ML-r²SCAN predicts that CaLu3Al2InO10 (R-3c) has a Debye temperature of the mean phonon frequency of 691 K.